# Properties predicted by machine learning for real and hypothetical materials (not simulated directly)

Within ML-r²SCAN, Hf4MgSnBC (space group P-6m2) is found to have a volume of 17.9 Å³/atom. Within ML-r2SCAN+rVV10, calcium hexafluoroplumbate(IV) (space group P6_3/mmc) is found to have a volume of 17.0 Å³/atom.